crystal; space group; system; functional; surface energy σ [J/m^2]
BiIn2S; #141; (101)-oriented surface; ML-DFT (r2SCAN); 0.31